According to an ML model of a learned potential, a-Si₀.₈₄Al₀.₀₉Ti₀.₀₇O₁.₁₂₄N₀.₅₅₄ has a density ρ of 2.63 g/cm3.

At the ML model of a learned potential level, amorphous Si18Ge5As54Se23 shows a density ρ of 3.96 g/cm3.

According to an ML model of a learned potential, amorphous 98SiO₂-2Ta₂O₅ (mol%) has a density ρ of 2.39 g/cm3.

According to an ML model of a learned potential, a-Ga₀.₅₈Mg₀.₄₂O₀.₆₇₂N₀.₄₁₂ has a density ρ of 3.79 g/cm3.

According to an ML model of a learned potential, amorphous Ta64Ge36 oxide has a density ρ of 5.41 g/cm3.

According to an ML model of a learned potential, a-Te₂₂Ge₂₁Sb₄Se₅₃ has a density ρ of 4.50 g/cm3.

At the ML model of a learned potential level, amorphous Al44Si40Y16 oxide shows a density ρ of 2.99 g/cm3.

At the ML model of a learned potential level, amorphous Si61Al30La9 oxide shows a density ρ of 2.74 g/cm3.